At the ML-HSE level, Cu2InAlSe4 (space group I-4) shows a predicted minimum direct band gap with spin-orbit coupling of 1.36 eV. At the ML-HSE level, YZnInS3 (space group Pnma) shows a predicted minimum direct band gap with spin-orbit coupling of 2.20 eV. According to ML-HSE, Ba3BiSe3Cl3 (space group Pmmm) has a predicted minimum direct band gap with spin-orbit coupling of 2.28 eV. According to ML-HSE, Fe2UO6 (space group P42/mnm) has a predicted minimum direct band gap with spin-orbit coupling of 2.76 eV. According to ML-HSE, Cs3Bi (space group P63/mmc) has a predicted minimum direct band gap with spin-orbit coupling of 0.28 eV. At the ML-r²SCAN+rVV10 level, K2Sb4S7 (space group C2/c) shows a predicted minimum direct band gap with spin-orbit coupling of 1.85 eV. At the ML-HSE level, CsRbCe2Ag2Br12 (space group P-31c) shows a predicted minimum direct band gap with spin-orbit coupling of 1.70 eV. According to ML-HSE, Ho3LuWCl10O31 (space group P1) (remark: 4f levels left out) has a predicted minimum direct band gap with spin-orbit coupling of 3.61 eV. At the ML-HSE level, Tl2SeF4 (space group R-3m) shows a predicted minimum direct band gap with spin-orbit coupling of 3.25 eV. According to ML-HSE, In17GaAl6O36 (space group P1) has a predicted minimum direct band gap with spin-orbit coupling of 3.40 eV. According to ML-r²SCAN+rVV10, Sr2SnS4 (space group Pnma) has a predicted minimum direct band gap with spin-orbit coupling of 2.87 eV. According to ML-r²SCAN+rVV10, Fr2AgBi (space group Cmcm) has a predicted minimum direct band gap with spin-orbit coupling of 0.83 eV. At the ML-HSE level, RbMg4Al4SbSe12 (space group P-3m1) shows a predicted minimum direct band gap with spin-orbit coupling of 2.27 eV. According to ML-HSE, CdZn2I6 (space group Fdd2) has a predicted minimum direct band gap with spin-orbit coupling of 3.31 eV. According to ML-HSE, LuTaO4 (space group P2/c) has a predicted minimum direct band gap with spin-orbit coupling of 6.08 eV. According to ML-HSE, Ra4Tl4O11 (space group C2/m) has a predicted minimum direct band gap with spin-orbit coupling of 0.99 eV. At the ML-HSE level, RbGaSbH (space group P3m1) shows a predicted minimum direct band gap with spin-orbit coupling of 1.18 eV. At the ML-r²SCAN level, Hf2Pd2InBi (space group I-42d) shows a predicted minimum direct band gap with spin-orbit coupling of 0.43 eV. According to ML-HSE, KNa2RhH6 (space group P3m1) has a predicted minimum direct band gap with spin-orbit coupling of 4.21 eV. According to ML-HSE, BaSrCeO4 (space group Pmc21) has a predicted minimum direct band gap with spin-orbit coupling of 4.00 eV. At the ML-HSE level, SrLa3SbSe4 (space group R3) shows a predicted minimum direct band gap with spin-orbit coupling of 1.37 eV. According to ML-HSE, ZnSnSbP (space group Cc) has a predicted minimum direct band gap with spin-orbit coupling of 0.81 eV. According to ML-r²SCAN+rVV10, Zn2IF3 (space group Pmm2) has a predicted minimum direct band gap with spin-orbit coupling of 1.96 eV. According to ML-HSE, AsH32C27IN6 (space group Fdd2) has a predicted minimum direct band gap with spin-orbit coupling of 3.26 eV.